Approximate values from a learned model (not calculations)

Formula  Method  Remark  Work of adhesion W_ad for rigid separation [J/m2]
Pt3Ca/a-Al2O3 interface, interfacial oxygen 7 nm⁻²  ML-r²SCAN  a learned potential made the glass  2.43